# ML estimates for real and hypothetical materials (not first-principles results)

Ba2SrNi6Sb6 in P-1, no. 2, Ba_Ni + Ni_Ba antisite pair, charge: 0 by ML-r2SCAN meta-GGA → antisite pair formation energy (nearby sites) 3.76 eV
Ca (001)/SnO2 (101) by ML-r2SCAN+rVV10 (remark: this method failed a lab check) → work of separation 3.61 J/m^2
amorphous SiO2/HfO2 gate stack with 75% Gd–25% Zr oxide dipole layer by ML-r2SCAN meta-GGA (remark: a learned potential made the glass; this method failed a lab check; the HfO2 is largely crystalline) → threshold voltage shift ΔVth -0.352 V
Hf2RuPdBi2 in I-42d, no. 122, B substitutional on Bi by ML-r2SCAN with HSE06 band edges (remark: further charges may be stable) → (0/+) charge transition level above the VBM 0.11 eV
C22H30MgO10 in Pmc21, no. 26 by ML-r2SCAN+rVV10 → estimated E_gap 3.64 eV
interface between a-Nd2O3 and SiGe by ML-r2SCAN with hybrid band edges (remark: a learned potential made the glass; this method failed a lab check; 4f levels left out) → conduction band offset (CBO, Nd2O3 minus SiGe) 1.91 eV
InGaP (In content 93.75%)–GaAlSb (Ga content 6.25%) heterointerface on AlSb(001) by ML-HSE06 + SOC (remark: this method failed a lab check) → conduction band offset ΔEc (positive if lower in In0.9375Ga0.0625P) 1.08 eV
Hf4Al3Zn6 in R-3m, no. 166 by ML-r2SCAN meta-GGA → heat of formation -0.36 eV per atom
Sb-doped Cu at 650 K by ML-r2SCAN meta-GGA → free energy change per solute atom on segregation from the bulk to grain boundaries -0.72 eV
CuZn (110)/rutile-type TiO2 (100) by ML-r2SCAN+rVV10 with HSE06 band edges → electron barrier height 0.29 eV
film of HfSiS (001) on SrHCl (001) by ML-r2SCAN+rVV10 with HSE06 band edges (remark: this method failed a lab check) → electron barrier height 2.85 eV
CoMn(VO4)2(0 1 0) in P21/m, no. 11, from the bulk band edges by ML-r2SCAN+U → valence band maximum below the vacuum level 7.38 eV
LiSr2Ga6 in Cmmm, no. 65 by ML-r2SCAN meta-GGA → modulus of elasticity in shear 34.1 GPa
Li4Ta3Mo4Re3N16 in Amm2 by ML-r2SCAN meta-GGA → incompressibility 259 GPa
In0.375Al0.0625Ga0.5625As0.25P0.75–GaAsSb (Sb content 50%) heterointerface on GaSb(110) by ML-HSE06 + SOC (remark: this method failed a lab check) → conduction band offset ΔEc (positive if lower in In0.375Al0.0625Ga0.5625As0.25P0.75) 0.12 eV
Mo3Cu in Pm-3n, (110) surface by ML-DFT (PBEsol) → E_vac − EF 4.48 eV
Sr5BiAgTi5O18 in P3, no. 143 by ML-r2SCAN meta-GGA → incompressibility 145 GPa
Ca4AuSb3 in Fdd2, no. 43, Ca vacancy defect, Δμ at the growth limit of lowest defect ΔHf by ML-r2SCAN with HSE06 band edges (remark: further charges may be stable) → defect formation energy E^f for a mid-gap Fermi level 1.19 eV
LiK2Sc(AsO4)2 in P-3m1 by ML-r2SCAN meta-GGA → high-frequency relative permittivity 2.94
Li4Ga3Sb2Te2I3 in Cc, no. 9 by ML-HSE06 hybrid DFT → estimated E_gap 1.88 eV
ordered Ti0.25Zr0.75(1 1 0) in I4/mmm, no. 139 by ML-r2SCAN meta-GGA → E_vac − EF 3.67 eV
Hf-Ba-Zr-O glass (cation ratio Hf:Ba:Zr = 49:37:14) by ML-r2SCAN with HSE06's shift (remark: a learned potential made the glass; this method failed a lab check) → estimated optical band gap (Tauc) 5.33 eV
amorphous SiO2/HfO2 with an oxide layer of 50% Ag and 50% Lu by ML-r2SCAN meta-GGA (remark: a learned potential made the glass; this method failed a lab check; the HfO2 is largely crystalline) → threshold voltage shift ΔVth -0.804 V
KNbO3–PbZr0.25Ge0.75O3 heterointerface on NdScO3(001) by an ML model of a dielectric-dependent hybrid + SOC (remark: this method failed a lab check) → valence band offset ΔEv (positive if lower in PbZr0.25Ge0.75O3) -0.61 eV
Nb4AlGe5Sb5 in P4/n, no. 85 by ML-r2SCAN meta-GGA → modulus of elasticity in shear 91 GPa
Li4TiTe4 in I-42m, (001) surface by ML-r2SCAN+rVV10 → surface formation energy 0.29 J/m^2
NaAtO2Br2 in R32 by ML-r2SCAN meta-GGA → hole effective mass 1.87 m_e
SiO2 in P3221, no. 154, Ga substitutional on Si by an ML model of the study of a defect (r2SCAN, against HSE06's band edges, with one trapped carrier's self-interaction removed) (remark: further charges may be stable) → defect formation enthalpy at mid-gap EF under the growth conditions most favourable to the defect 0.65 eV
Ni(001) on C-ended W2C(110) (ζ-Fe2N structure) by ML-r2SCAN+rVV10 (remark: this method failed a lab check) → work of separation 3.90 J/m^2
crystalline Ti3AlN4 on amorphous Al2O3 by ML-r2SCAN meta-GGA (remark: a learned potential made the glass) → unrelaxed W_sep 1.45 J/m^2
Hf in P63/mmc, no. 194, single palladium impurity atom by ML-r2SCAN meta-GGA → solution energy E_sol (elemental solute reference) -0.31 eV
Hf2N2Se in P63/mmc, Hf and Se on each other's sites, charge: 0 by ML-r2SCAN meta-GGA → antisite pair formation energy (nearby sites) 10.16 eV